Estimated by a model fitted to DFT

When interstitial Cu next to interstitial N in wurtzite GaN [P63mc] is calculated with estimated HSE06, the pair binding energy at total charge +3 is -0.67 eV.

We ran ML-r2SCAN on interstitial Sn with charge +2 in garnet Y3Al5O12 and found that its long-range migration barrier is 0.93 eV.

When Ta interstitial, q = 0 in GaSb (zinc-blende) is calculated with ML-predicted r2SCAN, the diffusion barrier is 1.48 eV.

When copper in place of one tungsten atom next to a tantalum atom occupying a tungsten site in bulk 2H-WSe2 is calculated with ML-estimated HSE06 (remark: shallow levels aren't counted), the transition level below conduction band (0/-1) is 1.05 eV.

We ran ML-estimated HSE06 on Be replacing a Hf atom paired with a Ti_Hf substitution in Hf0.5Zr0.5O2 in hafnia's polar orthorhombic form, with Hf and Zr in alternate (001) planes and found that its complex binding energy for total charge -4 is -0.35 eV.

We ran estimated HSE06 on the first-neighbour pair formed by Se at a site normally held by Si and Li at an interstitial site in diamond cubic Si [Fd-3m] and found that its binding energy of the pair in charge state +2 is -0.23 eV.

When the first-neighbour pair formed by one Zr atom in place of a host B atom and Na on the B sublattice in BN [F-43m] is calculated with ML-HSE06, the association energy for Na_B(-2) + Zr_B(0) → Na_B–Zr_B(-2) is 0.87 eV.

We ran estimated r2SCAN on interstitially diffusing C, q = 0 in Al2O3 [R-3c] (corundum) and found that its migration barrier is 2.79 eV.

We ran surrogate HSE06 on a Ni_i interstitial beside fluorine on the oxygen site in HfO2 [Pca21] (remark: shallow levels aren't counted) and found that its 0/-1 level below the conduction band minimum is 1.01 eV.

We ran estimated HSE06 on the Ca_Si-O_i pair in α-quartz SiO2 (remark: shallow levels aren't counted) and found that its energy of the +1/0 transition below the conduction band bottom is 6.41 eV.

We ran ML-estimated HSE06 on one Ti atom in place of a host Zn atom next to C on the S sublattice in zinc-blende ZnS [F-43m] and found that its binding energy (positive if they attract) (C_S(-2) + Ti_Zn(+1) → C_S–Ti_Zn(-1)) is 1.6 eV.

We ran ML-estimated HSE06 on a complex of a single As atom replacing N and the Mg-on-Al substitution at nearest-neighbour separation in 2H-AlN and found that its binding energy of the pair in charge state +4 is 2.75 eV.

When diffusing O interstitials in the -2 charge state in zinc-blende GaAs is calculated with estimated HSE06, the migration barrier is 1.82 eV.

We ran estimated HSE06 on the 1NN complex of Ti on the Mg sublattice with interstitial K in MgO [Fm-3m] (remark: shallow levels aren't counted) and found that its transition level above valence band (+1/0) is 6.33 eV.

We ran ML-estimated HSE06 on the Mg_Si-Y_Si complex in β-Si3N4 (remark: shallow levels aren't counted) and found that its position of the 0/-1 level above the VBM is 1.09 eV.

We ran estimated HSE06 on the nearest-neighbour configuration of the F_O substitutional defect and Ti at a site normally held by Y in bixbyite Y2O3 (remark: shallow levels aren't counted) and found that its 0/-2 level below the conduction band minimum is 0.25 eV.

We ran ML-HSE06 on Li at an interstitial site next to Ag substituting for C in 4H-SiC (remark: shallow levels aren't counted) and found that its (0/-1) level measured from the valence band maximum is 1.7 eV.

When interstitial Na and Sb substituting for Sc side by side in cubic Sc2O3 is calculated with estimated HSE06 (remark: shallow levels aren't counted), the -1/-3 thermodynamic level (from VBM) is 5.63 eV.

When Ni_Zr–V_Zr pair with charge +2 in ZrO2 (tetragonal) is calculated with surrogate HSE06, the migration energy is 3.39 eV.

When Sb migration by the interstitial mechanism in LiTaO3 [R3c] (rhombohedral, charge +5) is calculated with ML-estimated r2SCAN, the energy barrier for diffusion (excluding formation) is 2.84 eV.

We ran ML-predicted HSE06 on In on Ga's site next to Re on Ga's site in zinc-blende GaP and found that its fixed-charge binding energy for In_Ga(0) + Re_Ga(-1) → In_Ga–Re_Ga(-1) is 0.05 eV.

We ran surrogate HSE06 on La in place of one Al atom paired with Sr substituting for Al in zinc-blende AlAs (remark: shallow levels aren't counted) and found that its +1/0 transition level relative to the CBM (downward) is 1.7 eV.

We ran ML-HSE06 on the Fe_Ga-Mo_Ga complex in β-Ga2O3 and found that its fixed-charge binding energy (q = +1) is 0.01 eV.

We ran ML-predicted HSE06 on the Ge interstitial, q = 0 in YF3 (orthorhombic) and found that its migration enthalpy is 0.61 eV.